Approximate values from a learned model.

ML-r2SCAN+U+rVV10 run on triclinic Ca5Mn5Fe2O12 (P-1, no. 2) finished: formation enthalpy = -2.42 eV atom⁻¹
ML-r2SCAN+rVV10 run on non-crystalline Zr0.72Al0.28O1.86 (remark: a learned potential made the glass) finished: mass per unit volume = 4.99 g/cm^3
ML-r2SCAN run on rhombohedral NiHfO3 (R-3c, no. 167) finished: effective mass of holes = 3.3 m_0
ML-HSE06 run on rhombohedral ordered InAs0.5P0.5 (R3m, no. 160), Ba at the As position (remark: further charges may be stable) finished: (0/+) defect level above the top of the valence band = 0.55 eV
ML-HSE06 + spin-orbit coupling run on CdMgS (Cd fraction 0.0625)/AlAsSb (Sb fraction 0.6875) interface, coherently strained to (110)-oriented ZnSe (remark: this method failed a lab check) finished: electron barrier from the first layer into the second layer = -0.32 eV
ML-r2SCAN+rVV10 run on orthorhombic Tl3AsSe3 (Pmn21, no. 31) finished: effective mass of holes = 0.63 m_0
ML-r2SCAN+rVV10 run on IrTe2/1L WSe2 finished: unrelaxed work of adhesion = 0.32 J m-2
ML-r2SCAN+U run on monoclinic CaMnAl2O6 (P21/c, no. 14) finished: average electron effective mass = 5.9 m_0
ML-r2SCAN+rVV10 with HSE06 band edges run on film of tetragonal Sr2TiO4(001) on cubic GaN(110) finished: hole barrier from the film into the substrate = -1.49 eV
ML-r2SCAN run on trigonal Ca6IrPt (P-31c, no. 163) finished: plasma frequency = 2.34 eV
ML-r2SCAN run on non-crystalline silicon tantalum oxynitride (Ta/(Si+Ta) = 0.17, N/(N+O) = 0.07) (remark: a learned potential made the glass) finished: energy of formation = -2.75 eV atom⁻¹
an ML model of a learned potential run on non-crystalline Ga0.04Ge0.37As0.2Se0.39 finished: density (d) = 4.68 g/cm^3